Surrogate-model predictions

Compound  Method  Remark  Interfacial work of separation [J m-2]
cubic LuRh2(111) on a cubic PrMg2(111) substrate  ML-estimated r2SCAN+rVV10  -  3.5
Ni(111) on PbF2(111) (fluorite type)  ML-estimated r2SCAN+rVV10  this method failed a lab check: a work of adhesion's change between two substrates  0.84
cubic PrPt2(100) on a cubic MgIn2S4(100) substrate  ML-estimated r2SCAN+rVV10  this method failed a lab check: work of separation  2.62
orthorhombic AlGaN2(100) [wurtzite (11-20)] on an orthorhombic Ge2ON2(110) substrate  ML-estimated r2SCAN+rVV10  -  3.35